# A fitted model's guesses for known or invented materials (not simulated directly)

compound, space group, theory, transverse speed of sound [km s⁻¹]
V3W5Cu2, "P4mm, #99", ML-r²SCAN, 2.63